Estimates, from a fitted model

Columns: ML-estimated refractive index n; ML-estimated characteristic Debye temperature [K]; ML-estimated melting temperature T_m [K]; ML-estimated volume per atom [Å³]
Rb6InAs3 = 2.80, 140, 946, 37.8
ZrSn0.97Ge0.03F6 = 1.69, 280, 841, 13.99
F6K3Rh = 1.47, 300, 1056, 16.51
Zn6Ga3P7 = 3.39, 360, 1281, 18.67
NH$_{4}$CdF$_{3}$ = 1.49, 300, 608, 9.72
AsKSSi = 2.39, 220, 1031, 26.1
Zn$_{2}$CdSe$_{3}$ = 2.48, 230, 1490, 24.4
Ba$_{3}$B$_{2}$Sb$_{4}$ = 3.27, 180, 1269, 33.6
Cs2Pb0.99Ga0.01I5.99 = 2.45, 96, 760, 45.7
ZnNaCl$_{3}$ = 1.60, 200, 564, 24.3
Rb0.09Tl2.91AsS4 = 2.67, 130, 674, 27.4
Sc$_{2}$PAsO$_{8}$ = 1.87, 630, 1727, 11.00
ErNaRb$_{2}$F$_{6}$ = 1.41, 290, 1268, 17.07
InLuTeO$_{6}$ = 1.93, 410, 1995, 12.72
Sc$_{0.08}$Al$_{0.92}$N = 2.15, 890, 2405, 10.73
LiHgCl$_{3}$H$_{4}$S$_{2}$ = 1.80, 170, 446, 18.08
TaNaRbO$_{6}$ = 1.64, 260, 1027, 15.31
Al$_{2}$Cd$_{3}$Ge$_{3}$O$_{12}$ = 1.90, 500, 1705, 10.91
Er$_{2}$CaO$_{4}$ (space group I4$_{1}$/a) = 1.94, 410, 2354, 13.68
Mn$_{2}$As$_{2}$O$_{9}$ = 2.05, 460, 1167, 12.03
NiH$_{2}$S$_{2}$ = 2.39, 310, 843, 13.14
Ca$_{0.6902}$Cd$_{0.2958}$Te$_{0.755}$F$_{0.259}$ = 2.60, 210, 1438, 27.0
Ba4CN4 = 2.39, 190, 1169, 22.0
KBaF3 (space group Pm-3m) = 1.41, 280, 1317, 20.5
NaSr4Mn2Re3O19 = 2.03, 330, 1398, 13.83
Mn$_{0.5}$Be$_{0.5}$Br$_{2}$ = 1.82, 160, 696, 27.7
Na$_{0.4}$Li$_{7.6}$PtO$_{6}$ (space group R$\bar{3}$) = 1.96, 550, 1301, 8.86
YKO$_{2}$ = 1.81, 460, 2234, 15.93
KAlSn3O8 = 1.81, 430, 1852, 13.48
K$_{0.3}$Tl$_{0.7}$I = 2.26, 100, 660, 40.4
NI4CoF3 = 2.23, 120, 435, 28.5
AlTl2ZnF7 = 1.64, 270, 947, 14.90